Surrogate-model predictions

{"formula": "diamond-cubic Ge", "sg": "Fd-3m", "case": "As on Ge's site next to Pt on Ge's site", "xc": "surrogate HSE06 hybrid DFT", "E_b (energy cost of separating the pair) for As_Ge (q = +1) + Pt_Ge (q = -1) ⇌ (As_Ge–Pt_Ge) (q = 0) [eV]": 0.59}
{"formula": "orthorhombic hafnium dioxide", "sg": "Pca2₁", "case": "Na_Hf-B_Hf", "xc": "ML-HSE06 hybrid DFT", "E_b (energy cost of separating the pair) for B_Hf (q = -1) + Na_Hf (q = -1) ⇌ (B_Hf–Na_Hf) (q = -2) [eV]": 1.39}